None of the values below was calculated or measured; each is a machine-learned estimate of what the named method would yield. Some random noise has been added.

As for Ru replacing Si paired with the H interstitial (Ru_Si–H_i) in zinc-blende Si0.5Ge0.5 (ordered arrangement of the alloy atoms), the complex binding energy for neutral defects (positive means attraction) with estimated HSE comes out at 2.10 eV.
Using estimated HSE, we find that the binding energy (positive if they attract) (between neutral defects) for a vacancy of Ge next to interstitial Na in zinc-blende SiGe (F-43m, an ordered alloy) is about 1.0 eV.
Note that the estimated HSE total cluster binding energy for a vacancy decorated with four N on adjacent substitutional sites in diamond-cubic germanium (remark: all defects neutral) is 7.6 eV.
The binding energy (positive if they attract) (between neutral defects) for interstitial F next to interstitial Ru in wurtzite GaN (P63mc), according to estimated HSE, is 3.40 eV.
Going by estimated HSE, the pairing energy for neutral pair from neutral constituents (positive if bound) for a gallium substitutional on boron adjacent to a phosphorus substitutional on nitrogen in hexagonal BN should be 1.67 eV.
Estimated HSE defect-pair binding energy for substitutional Si on the Te site and substitutional S on the Mo site on neighbouring sites in 1L MoTe2 (remark: all defects neutral): about 1.4 eV.
At the estimated HSE level, the pair binding energy (positive if bound) for neutral defects for sulfur in an interstitial position adjacent to scandium in an interstitial position (S_i–Sc_i) in zinc-blende Si0.5Ge0.5 (ordered arrangement of the alloy atoms) is 1.3 eV.
The short answer is that the estimated r²SCAN bulk-to-interface segregation energy for the Lu (hcp)/Si(111) heterointerface hosting one Ge atom in place of a host Si atom (remark: an idealized interface) is about -0.1 eV.
The estimated HSE result for the E_b (positive = bound) for neutral pair from neutral constituents of the H_i–F_i complex in zincblende SiGe (No. 216, alloy with ordered site occupancy) is 1.3 eV.
The estimated HSE value of the overall binding energy for the vacancy-centred Sb3BV cluster in diamond cubic Si (Fd-3m) (remark: all defects neutral) is 5.5 eV.
